Learned estimates of DFT results for known or invented materials (not simulated directly):

ML-r2SCAN meta-GGA predicts that Ta2MoN3 (P-62m) has an energy of formation of -1.0 eV/atom. ML-r2SCAN and r2SCAN+rVV10 predicts that BaAgCrTe₃ (P2₁/m) has an electronic permittivity of 11. ML-r2SCAN meta-GGA gives Ca₂ZrGa₃Cu₆ (R3̄m) (remark: without LO-TO splitting) a top optical phonon of 255 cm-1. ML-r2SCAN meta-GGA gives Rb₄Zn₂Ag₁₃(1 0 0) surface (Pbcn) a work function of 2.9 eV.